Within ML-r2SCAN with HSE06 band edges, NiP on AlGaN2(10-10) (remark: this method failed a lab check) is found to have an electron barrier of 1.6 eV.